monoclinic Ba2ZnAsN in P21/m was studied in ML-r2SCAN meta-GGA, where its E_form equals -0.94 eV atom⁻¹.
Within ML-HSE06 hybrid DFT, the (010) surface of monoclinic indium germanate (In2Ge2O7) in C2/m (from the bulk band edges) is found to have an ionization potential (IP) of 8.40 eV.
A v_O (q = 0) center in trigonal CaCr6Te13O36 in P3 (oxygen chemical potential at its upper limit) was studied in ML-r2SCAN meta-GGA, where its defect formation energy equals 2.53 eV.
Cu (100) deposited on MgPdF6 (01-12) was studied in ML-r²SCAN+rVV10 with HSE06 band edges (remark: this method failed a lab check), where its ΦBn equals 0.84 eV.
Within ML-r2SCAN meta-GGA, LaPdV4 in P-6m2 is found to have an ωp of 2.28 eV.
The (10-14) surface of rhombohedral scandium borate (ScBO3) in R-3c was studied in ML-r²SCAN+U, where its ionization potential (IP) equals 7.16 eV.
Within ML-r²SCAN+rVV10, a-C-Si-H-N (26 at.% Si, 13 at.% H and 11 at.% N, balance C, ρ = 1.980 g/cm³) (remark: a learned potential made the glass) is found to have a Young's modulus E of 126 GPa.
Within ML-r²SCAN with HSE06 band edges, a Fe_Ge center in trigonal germanium dioxide (GeO2) in P3121 (in the growth limit that most favours this defect) (remark: further charges may be stable) is found to have a formation energy for EF in the middle of the band gap of 1.57 eV.